Machine-learning estimates for materials that may not exist:

When glassy SiScOxNy (Si:Sc = 94:6, O:N = 77:23) is calculated with ML-r2SCAN (remark: a learned potential made the glass), the predicted energy gap including band tails is 3.5 eV. We ran ML-r2SCAN+rVV10 on TaCoTe₂ in bilayer form (remark: this method failed a lab check) and found that its work of separation is 0.37 J/m². When a-Al₂O₃ with a crystalline Nb₃TaN₄ metal gate is calculated with ML-r2SCAN (remark: a learned potential made the glass), the work per unit area to separate the interface without relaxation is 1.0 J/m². When Y2CuHfO6 [Ibca] is calculated with ML-r2SCAN, the predicted energy band gap is 1.3 eV.